Compound  Functional  Remark  Mass density [g/cm³]
Sn26.3Hf7O66.7 glass  ML-r2SCAN+rVV10  a learned potential made the glass  7.2